Formula, Space group, Method, Result
Sn₆Ba₃Ge₂S₁₃, P1, ML-r2SCAN and r2SCAN+rVV10, ε_inf 7.29
SiB₄CP₄, R3m, ML-hybrid DFT (HSE06), ε_inf 8.2
InTa₄B₃S₁₆, P2/c, ML-hybrid DFT (HSE06), ε_inf 7.49
W₂Hf₂CaSrO₁₂, P3̄1c, ML-hybrid DFT (HSE06), ε_inf 3.59
Bi₄CdTi₂CaO₁₂, C2/c, ML-r2SCAN+U and HSE06, ε_inf 5.43
Te₂S, Ima2, ML-HSE06+D3, ε_inf 16.6
Pd₂Ag₂NbTaO₈, P1, ML-hybrid DFT (HSE06), ε_inf 6.27
Tl2Zn3S4, Ibam, ML-DFT (r2SCAN), optical dielectric constant calculated with r2SCAN 6.77